crystal  space group  method  result
triclinic AgCaF5  P-1, no. 2  ML-HSE06  high-frequency dielectric constant ε_∞ 2.54
In2AlPSe3  Cm  ML-r²SCAN and r²SCAN+rVV10  high-frequency dielectric constant ε_∞ 7.06
rhombohedral SmNaTe2  R-3m, no. 166  ML-r²SCAN  r2SCAN-calculated ε_inf 6.71
Bi2SO4  P63  ML-HSE06  high-frequency dielectric constant ε_∞ 5.04
tetragonal Ga2Mg3O6  I4/mmm, no. 139  ML-r²SCAN  high-frequency dielectric constant ε_∞ 3.42
orthorhombic Hf7Al16SiO40  Pmm2, no. 25  ML-HSE06  high-frequency dielectric constant ε_∞ 3.12
Ag2GaAlO4  P-3m1  ML-r²SCAN  high-frequency dielectric constant ε_∞ 5.53
monoclinic Sr4Ba2Te3Se2S  C2/m, no. 12  ML-r²SCAN and r²SCAN+rVV10  high-frequency dielectric constant ε_∞ 5.03
triclinic GeSeS  P-1, no. 2  ML-HSE06  high-frequency dielectric constant ε_∞ 5.23
monoclinic FeMnBaF7  P2_1/c, no. 14  ML-HSE06  high-frequency dielectric constant ε_∞ 2.49
tetragonal PdNi2F6  P4_2/mnm, no. 136  ML-r²SCAN and HSE06  high-frequency dielectric constant ε_∞ 2.68
rhombohedral PdIr3Sr2F18  R-3, no. 148  ML-HSE06  high-frequency dielectric constant ε_∞ 2.78